A fitted model's guesses (not simulated directly):

## trigonal Ni5Ta4O15 (nickel tantalum oxide) (P-3c1, no. 165)
ML-HSE06 results
estimated Eg^SOC: 4.4 eV